# ML estimates for possibly hypothetical materials (not simulated directly)

We ran ML-r2SCAN+D3 on amorphous S12Sb13Te56Se19 (remark: a learned potential made the glass) and found that its formation energy is 0.03 eV/atom. We ran ML-r2SCAN+rVV10 on amorphous Ge43As10Sb5Te42 (remark: a learned potential made the glass) and found that its density is 5.47 g/cm³.